Machine-learning estimates, not calculations

compound & theory & remark & result \\
\hline
Ag(111) on SrMoO4(001) (scheelite structure) & estimated r2SCAN+rVV10 & this method failed a lab check: a work of adhesion's change between two substrates & work of interfacial separation per unit area 0.5 J m-2 \\
Fd-3m TiW(100) [bcc (100)] on Fm-3m ThGe(100) & estimated r2SCAN+rVV10 & - & interface separation energy 3.4 J m-2 \\
fcc Cu(110) on top of rhombohedral BiAlO$_3$(11-20) & estimated r2SCAN+rVV10 & this method failed a lab check: work of separation & interface separation energy 1.4 J m-2 \\
P63/mmc Zn(0001) on Pnma SrGd2O4(100) & estimated r2SCAN+rVV10 & this method failed a lab check: work of separation & interface separation energy 0.7 J m-2 \\